Surrogate-model predictions

* 4H-SiC, Sb on Si's site next to a vacancy of C: surrogate HSE06 (remark: shallow levels aren't counted) thermodynamic +2/+1 level above the valence band 0.91 eV
* monoclinic HfO2, B on Hf's site next to F on O's site: surrogate HSE06 Fermi-level-dependent binding energy at the host's own trapped hole's level 0.2 eV
* theta-Al2O3, Ga on Al's site next to interstitial Fe: ML-predicted HSE06 binding energy (positive if they attract) (Fermi level at the conduction band's bottom) 0.17 eV